{"compound": "Pm-3m PrCd(100) deposited on P4₂/mnm FeF₂(110)", "method": "ML-r2SCAN+rVV10 with HSE06 band edges", "remark": "this method failed a lab check; 4f levels left out", "n-type Schottky barrier height [eV]": 1.65}
{"compound": "Pnma NiGe(001) deposited on P-3m1 SrMg₂As₂(0001), fit 3", "method": "ML-r2SCAN+rVV10 with HSE06 band edges", "remark": "this method failed a lab check", "n-type Schottky barrier height [eV]": 0.85}
{"compound": "Fd-3m TiW(110) [bcc (110)] on Fd-3m Ca2Nb2O7(110)", "method": "ML-r2SCAN+rVV10 with HSE06 band edges", "remark": "this method failed a lab check", "n-type Schottky barrier height [eV]": 0.40}
{"compound": "Pnma PtSi(101) on Pnma NaMgF3(101)", "method": "ML-r2SCAN+rVV10 with HSE06 band edges", "remark": "this method failed a lab check", "n-type Schottky barrier height [eV]": 3.98}
{"compound": "I4/mcm CuAl₂(101) deposited on Pnma CaZrO₃(010)", "method": "ML-r2SCAN+rVV10 with HSE06 band edges", "remark": "this method failed a lab check", "n-type Schottky barrier height [eV]": 1.35}
{"compound": "P4₂/mnm CoGa₃(001) deposited on I4₁/amd SrCu₂O₂(100)", "method": "ML-r2SCAN+rVV10 with HSE06 band edges", "remark": "this method failed a lab check", "n-type Schottky barrier height [eV]": 1.51}
{"compound": "Pm-3m TmTl(111) on F-43m ScNiBi(110)", "method": "ML-r2SCAN+rVV10 with HSE06 band edges", "remark": "this method failed a lab check; 4f levels left out", "n-type Schottky barrier height [eV]": 0.27}
{"compound": "I4/mmm In(101) on I41/a SrHgF4(101)", "method": "ML-r2SCAN+rVV10 with HSE06 band edges", "remark": "this method failed a lab check", "n-type Schottky barrier height [eV]": 0.38}
{"compound": "Fm-3m Ca(100) deposited on Pmn2₁ Cu₂HgSiS₄(110)", "method": "ML-r2SCAN+rVV10 with HSE06 band edges", "remark": "this method failed a lab check", "n-type Schottky barrier height [eV]": 0.30}
{"compound": "P-3m1 Ta₂C(10-10) deposited on Fd-3m Co₃O₄(100)", "method": "ML-r2SCAN+rVV10 with HSE06 band edges", "remark": "this method failed a lab check", "n-type Schottky barrier height [eV]": 1.39}
{"compound": "P-3m1 Sc2C(0001) on P4/ncc Sr3SiO5(110)", "method": "ML-r2SCAN+rVV10 with HSE06 band edges", "remark": "this method failed a lab check", "n-type Schottky barrier height [eV]": 1.93}
{"compound": "Fm-3m Al(111) deposited on P2₁/m ZrSe₃(001)", "method": "ML-r2SCAN+rVV10 with HSE06 band edges", "remark": "this method failed a lab check", "n-type Schottky barrier height [eV]": 0.26}
{"compound": "P-31c Ti₃O(0001) deposited on P-3m1 Tm₂O₂S(0001)", "method": "ML-r2SCAN+rVV10 with HSE06 band edges", "remark": "this method failed a lab check; 4f levels left out", "n-type Schottky barrier height [eV]": 0.78}
{"compound": "Pnma PtSi(101) deposited on C2/c ZrMo₂O₈(001)", "method": "ML-r2SCAN+rVV10 with HSE06 band edges", "remark": "this method failed a lab check", "n-type Schottky barrier height [eV]": 0.47}
{"compound": "P63/mmc Hf2S(0001) on P-3m1 ZrSe2(0001)", "method": "ML-r2SCAN+rVV10 with HSE06 band edges", "remark": "this method failed a lab check", "n-type Schottky barrier height [eV]": 0.08}
{"compound": "P4₁32 Ta₃Al₂C(100) deposited on F-43m NbRuSb(110)", "method": "ML-r2SCAN+rVV10 with HSE06 band edges", "remark": "this method failed a lab check", "n-type Schottky barrier height [eV]": 0.39}
{"compound": "P63/mmc Cr2AlC(0001) on Pnma SrHfO3(001)", "method": "ML-r2SCAN+rVV10 with HSE06 band edges", "remark": "this method failed a lab check", "n-type Schottky barrier height [eV]": 1.41}
{"compound": "Pnnm NiSb₂(110) deposited on P4/nmm LaCuOS(001)", "method": "ML-r2SCAN+rVV10 with HSE06 band edges", "remark": "this method failed a lab check", "n-type Schottky barrier height [eV]": 2.19}
{"compound": "I4/mcm W₅Si₃(101) deposited on P4/nmm PrOI(001)", "method": "ML-r2SCAN+rVV10 with HSE06 band edges", "remark": "this method failed a lab check; 4f levels left out", "n-type Schottky barrier height [eV]": 1.19}
{"compound": "P6₃/mmc PtSb(10-10) deposited on Cmcm Ta₃N₅(001)", "method": "ML-r2SCAN+rVV10 with HSE06 band edges", "remark": "this method failed a lab check", "n-type Schottky barrier height [eV]": 0.67}
{"compound": "P63/mmc Cr2AlC(0001) on Fm-3m Cs2PbCl6(111)", "method": "ML-r2SCAN+rVV10 with HSE06 band edges", "remark": "this method failed a lab check", "n-type Schottky barrier height [eV]": -0.19}
{"compound": "I4/mcm CuAl₂(110) deposited on P6₃/mmc BaAgSb(0001)", "method": "ML-r2SCAN+rVV10 with HSE06 band edges", "remark": "this method failed a lab check", "n-type Schottky barrier height [eV]": 0.77}
{"compound": "I4/mmm MoSi2(101) on Pbam Bi2Al4O9(100), fit 3", "method": "ML-r2SCAN+rVV10 with HSE06 band edges", "remark": "this method failed a lab check", "n-type Schottky barrier height [eV]": 2.48}
{"compound": "Fm-3m Pd(110) deposited on Cmcm CaSO₄(001)", "method": "ML-r2SCAN+rVV10 with HSE06 band edges", "remark": "this method failed a lab check", "n-type Schottky barrier height [eV]": 4.32}